Surrogate-model predictions for real and hypothetical materials:

Formula	Space group	Case	Functional	Result
NaAl2Te3I	Pmma	-	ML-r2SCAN+rVV10	hole eff. mass 0.76 mₑ
NaAt·2H2O	P-1	-	ML-r2SCAN+rVV10	hole eff. mass 3.7 mₑ
ZrInCuSe3	Cmcm	-	ML-r2SCAN+rVV10	hole eff. mass 0.48 mₑ
CeTl2Sb2S6	C2/m	-	ML-r2SCAN+rVV10	hole eff. mass 0.79 mₑ
C15H19NO2	P-1	-	ML-r2SCAN+rVV10	hole eff. mass 10.7 mₑ
Sn2MoO7	P-1	-	ML-r2SCAN+rVV10, without spin-orbit coupling, averaged at 300 K, over all directions	direction-averaged hole mass 4.0 mₑ
C6H8CdN10O2	Fdd2	-	ML-r2SCAN+rVV10	hole eff. mass 12.2 mₑ
ThCeO4	P-3m1	-	ML-DFT (r2SCAN)	hole eff. mass 1.74 mₑ
C16H34N6O4S2	P-1	-	ML-r2SCAN+rVV10	hole eff. mass 9.9 mₑ
C12H12CuN2O6Te	C2/c	-	ML-r2SCAN+rVV10	hole eff. mass 13.1 mₑ
Mn8BiNd3O20	P-1	-	ML-r2SCAN+U	hole eff. mass 5.9 mₑ
Mo9Ca2Ba4O24	P6_3mc	-	ML-DFT (r2SCAN)	hole eff. mass 9.8 mₑ
Ca2Te3O8	C2/c	-	ML-DFT (r2SCAN)	hole eff. mass 5.1 mₑ
Ca2CrTiO6	R32	-	ML-r2SCAN+U	hole eff. mass 3.9 mₑ
ScSrLiBr6	P-31c	-	ML-r2SCAN+rVV10	hole eff. mass 2.76 mₑ
Ag8Cu7CdV8O32	Pm	-	ML-DFT (r2SCAN)	hole eff. mass 7.7 mₑ
Cs3HfCuTe10Pt6	P-1	-	ML-DFT (r2SCAN)	hole eff. mass 1.22 mₑ
YCsOS	R3m	-	ML-r2SCAN+rVV10	hole eff. mass 1.49 mₑ
ZnCu2SiS4	Cmc2_1	-	ML-DFT (r2SCAN)	hole eff. mass 1.05 mₑ
MgMnZr2O6	R3	-	ML-r2SCAN+U	hole eff. mass 13.5 mₑ
Ni3VLi6Br13Cl	P-3m1	-	ML-r2SCAN+U+rVV10	hole eff. mass 7.5 mₑ
Fe11O17	C2/c	-	ML-r2SCAN+U	hole eff. mass 3.9 mₑ
CdAl4As4S	Cm	carriers: holes	ML-HSE06 with spin-orbit coupling where it matters, averaged at 300 K, over all directions	avg. mh* at the HSE06 level 0.62 mₑ
TbTlSe2	R-3m	-	ML-r2SCAN+rVV10	hole eff. mass 0.276 mₑ
Li8As2Po	Immm	-	ML-DFT (r2SCAN)	hole eff. mass 0.55 mₑ
WSr3O6	P1	-	ML-r2SCAN+U	hole eff. mass 7.8 mₑ
SrSe3	Pc	-	ML-r2SCAN+rVV10	hole eff. mass 0.92 mₑ
Er3Sb5O12	I-43m	-	ML-DFT (r2SCAN)	hole eff. mass 5.8 mₑ
ZnCaNa2Sb2	Pmc2_1	-	ML-r2SCAN+rVV10	hole eff. mass 0.36 mₑ
Li3TeS3Br	R3m	-	ML-DFT (r2SCAN)	hole eff. mass 1.56 mₑ
HgCs2SiTe4	C2	-	ML-r2SCAN+rVV10	hole eff. mass 1.09 mₑ
BaMgPO4F	P2_1/c	-	ML-DFT (r2SCAN)	hole eff. mass 10.8 mₑ